Machine-learning estimates, not calculations

The Lu-Te pair (Lu_Hf–Te_O) in monoclinic hafnia was studied in ML-estimated HSE06, where its binding energy of the complex (Lu_Hf′ + Te_O•••• → (Lu_Hf-Te_O)•••, positive means attraction) equals 1.41 eV.